Task: estimate the ML-r²SCAN+rVV10 result for a (10$\bar{1}$1)-oriented LiCu$_{3}$S$_{8}$ surface (#148).
Answer: surface energy 0.6 J/m2